Neural-network predictions for possibly hypothetical materials (not first-principles results):

ML-r2SCAN+rVV10 run on Ni(001) on La-ended La2SiO5(010) (X1 oxyorthosilicate structure) finished: spacing = 1.73 Å
ML-r2SCAN+rVV10 run on Pt₃Sn(111) coating on TaN-terminated ε-TaN-type TaN(112̄1) finished: spacing = 2.13 Å